Estimated by a model fitted to DFT

Crystal	System	Method	Energy released by the reaction v_O(+2) + N_i(-1) → v_O–N_i(+1) [eV]
monoclinic HfO2	V_O-N_i complex	ML-estimated HSE06	2.39